| crystal | space group | case | theory | remark | result |
|---|---|---|---|---|---|
| YSO | C2/c | Hf_Y defect | ML-r2SCAN with HSE06 band edges | further charges may be stable | (+/0) charge transition level below the CBM 0.6 eV |
| Rb₂GeP₂ | Ibam | - | ML-r2SCAN+rVV10 | - | widest phononic band gap 39 cm-1 |